At the ML-r2SCAN level, MgAg6Zn5 (space group R-3m) shows a room-temperature resistivity of 6.3 μΩ·cm.

At the ML-HSE06 level, In₂AlSe₃ (space group C2/m, no. 12) shows an ion-clamped dielectric constant of 6.92.

According to ML-HSE06, Ag vacancy in Ag2AlBSe4 (space group I-4) (remark: further charges may be stable) has a (-/0) CTL above the VBM of 0.08 eV.

At the ML-r2SCAN+rVV10 level, ML PdS₂ on an Ir(111) electrode shows a work of adhesion W_adh for rigid separation of 1.95 J m-2.